ML-r2SCAN predicts that BaGa₂Ho₂La in No. 164 has a speed of longitudinal sound waves of 3.2 km/s.

ML-r²SCAN+rVV10 gives Co₁₂H₂₁O₄P in No. 1 an E_coh of 3.5 eV per atom.